Learned estimates of DFT results for known or invented materials (not calculations).

crystal & space group & method & lightness (L*) \\
\hline
yttrium rhodium antimonide YRh₄Sb₂ & P4₂/mnm, #136 & ML-r2SCAN meta-GGA & 81.4 \\
titanium molybdenum sulfide Ti₄MoS & C2/m, #12 & ML-r2SCAN meta-GGA & 79.4 \\
scandium germanide Sc₃Ge₂ & Cmme, #67 & ML-r2SCAN meta-GGA & 74.7 \\
Al3Ru3Bi4 & I-43d & ML-r2SCAN+rVV10 & 75.9 \\